{"compound": "amorphous Ga9Ge3Si3Te85", "method": "ML-r2SCAN+D3", "remark": "a learned potential made the glass", "per-atom formation energy [eV atom⁻¹]": 0.02}
{"compound": "a-Ga₂₁S₂₂Si₁₆Te₄₁", "method": "ML-r2SCAN+D3", "remark": "a learned potential made the glass", "per-atom formation energy [eV atom⁻¹]": -0.30}
{"compound": "amorphous Si67Y22Ta11 oxide", "method": "ML-r2SCAN", "remark": "a learned potential made the glass", "per-atom formation energy [eV atom⁻¹]": -3.09}
{"compound": "amorphous Si40Te60", "method": "ML-r2SCAN+D3", "remark": "a learned potential made the glass", "per-atom formation energy [eV atom⁻¹]": 0.02}
{"compound": "a-As₂₁Se₁₀Si₁₉Te₅₀", "method": "ML-r2SCAN+D3", "remark": "a learned potential made the glass", "per-atom formation energy [eV atom⁻¹]": 0.02}
{"compound": "a-Se₇₆Si₂₄", "method": "ML-r2SCAN+D3", "remark": "a learned potential made the glass", "per-atom formation energy [eV atom⁻¹]": -0.27}
{"compound": "a-Sb₃₃Se₄₈Si₁₉", "method": "ML-r2SCAN+D3", "remark": "a learned potential made the glass", "per-atom formation energy [eV atom⁻¹]": -0.19}
{"compound": "amorphous Au27Si25Ta24Mg24 oxide", "method": "ML-r2SCAN", "remark": "a learned potential made the glass", "per-atom formation energy [eV atom⁻¹]": -2.55}
{"compound": "a-Si₀.₇₈Y₀.₂₂OxNy (N/(N+O) = 0.26)", "method": "ML-r2SCAN", "remark": "a learned potential made the glass", "per-atom formation energy [eV atom⁻¹]": -2.55}
{"compound": "a-Si₀.₆₇Y₀.₁₈Sr₀.₁₅OxNy (N/(N+O) = 0.35)", "method": "ML-r2SCAN", "remark": "a learned potential made the glass", "per-atom formation energy [eV atom⁻¹]": -2.45}
{"compound": "a-Si₀.₉₆Sc₀.₀₄O₁.₉₈", "method": "ML-r2SCAN", "remark": "a learned potential made the glass", "per-atom formation energy [eV atom⁻¹]": -2.94}
{"compound": "a-Ge₅Si₁₁Te₈₄", "method": "ML-r2SCAN+D3", "remark": "a learned potential made the glass", "per-atom formation energy [eV atom⁻¹]": 0.08}